Surrogate-model predictions

| Compound | Method | Remark | Work of separation [J/m²] |
|---|---|---|---|
| body-centered cubic W (100)/CuBS₂ (103) junction | surrogate r2SCAN+rVV10 | this method failed a lab check: work of separation | 2.9 |
| La(111) on Si-ended La2SiO5(010) (X1 oxyorthosilicate structure) | surrogate r2SCAN+rVV10 | this method failed a lab check: a work of adhesion's change between two substrates | 1.1 |
| Cu₃Sn (100)/WSe₂ (0001) junction | surrogate r2SCAN+rVV10 | this method failed a lab check: work of separation | 0.5 |
| Ta₂Se₃ (101̄)/hexagonal La (0001) junction | surrogate r2SCAN+rVV10 | - | 1.7 |